Values estimated by a neural network (not first-principles results)

[ML-r2SCAN] Cs4KTiWO3F9 (Pm): predicted band-gap deformation potential dE_g/d ln V = -0.36 eV
[ML-r2SCAN] orthorhombic La-Cu-Al compound La8CuAl2 (Immm): mass density = 6.11 g/cm3